Estimates for ideal, clean interfaces

## Ni3Si (111) covered by Ta (111)
estimated r2SCAN+rVV10 results
work of separation W_sep: 4.64 J m⁻²

## Pb (111) on ZrO2 (100) (polar orthorhombic hafnia type)
estimated r2SCAN+rVV10 results
remark: this method failed a lab check: a work of adhesion's change between two substrates
work of separation W_sep: 0.45 J m⁻²

## NiSi (111) covered by HoTe (100)
estimated r2SCAN+rVV10 results
work of separation W_sep: 2.01 J m⁻²

## YCuS2 (100) covered by Pt2Si (100)
estimated r2SCAN+rVV10 results
remark: this method failed a lab check: work of separation
work of separation W_sep: 1.48 J m⁻²

## Ni2In3 (10-10) covered by hexagonal La (0001)
estimated r2SCAN+rVV10 results
work of separation W_sep: 2.64 J m⁻²

## Cu3Sn (001) covered by LiPd (10-10)
estimated r2SCAN+rVV10 results
work of separation W_sep: 2.95 J m⁻²

## NbRu (101) covered by W2C (111)
estimated r2SCAN+rVV10 results
work of separation W_sep: 4.79 J m⁻²

## SrMg2As2 (10-11) covered by Ag (110)
estimated r2SCAN+rVV10 results
remark: this method failed a lab check: work of separation
work of separation W_sep: 1.31 J m⁻²

## Bi2Te2S (0001) covered by K (111)
estimated r2SCAN+rVV10 results
remark: this method failed a lab check: work of separation
work of separation W_sep: 0.92 J m⁻²

## Ag (100) covered by NiTe2 (0001)
estimated r2SCAN+rVV10 results
work of separation W_sep: 1.24 J m⁻²

## Si (110) covered by Ru5Si3 (110)
estimated r2SCAN+rVV10 results
remark: this method failed a lab check: work of separation
work of separation W_sep: 4.11 J m⁻²

## Sr2NBr (0001) covered by YB2 (11-20)
estimated r2SCAN+rVV10 results
remark: this method failed a lab check: work of separation
work of separation W_sep: 0.6 J m⁻²

## Ca2Sn (100) covered by RbIO3 (11-20)
estimated r2SCAN+rVV10 results
work of separation W_sep: 1.27 J m⁻²

## Ni (111) on K2NiF4-type Sr2TiO4 (001)
estimated r2SCAN+rVV10 results
remark: this method failed a lab check: a work of adhesion's change between two substrates
work of separation W_sep: 1.17 J m⁻²

## Nb3Te (100) covered by LaCuO3 (01-12)
estimated r2SCAN+rVV10 results
work of separation W_sep: 7.5 J m⁻²

## Pb (100) covered by Os (0001)
estimated r2SCAN+rVV10 results
work of separation W_sep: 2.4 J m⁻²

## P63/mcm Ti5Si3(10-10) on Pbam Ti9Se2(010)
estimated r2SCAN+rVV10 results
work of separation W_sep: 3.21 J m⁻²

## I4/m Hf5Te4(110) on Fm-3m HfB12(100)
estimated r2SCAN+rVV10 results
work of separation W_sep: 1.97 J m⁻²

## FeP2 (010) covered by Rb2O (111)
estimated r2SCAN+rVV10 results
work of separation W_sep: 0.53 J m⁻²

## Ni3S2 (10-11) covered by BaAg2 (112)
estimated r2SCAN+rVV10 results
work of separation W_sep: 1.47 J m⁻²

## Pbam Ru5Si3(110) on P63/mmc Ta2AlC(0001)
estimated r2SCAN+rVV10 results
work of separation W_sep: 5.47 J m⁻²

## MgCu2 (100) covered by ZrSiSe (001)
estimated r2SCAN+rVV10 results
work of separation W_sep: 1.2 J m⁻²

## P6/mmm TaB2(10-11) on Pm-3m CoGa(110)
estimated r2SCAN+rVV10 results
work of separation W_sep: 3.09 J m⁻²

## Fm-3m Yb(100) on Fd-3m YPt2(111)
estimated r2SCAN+rVV10 results
work of separation W_sep: 2.82 J m⁻²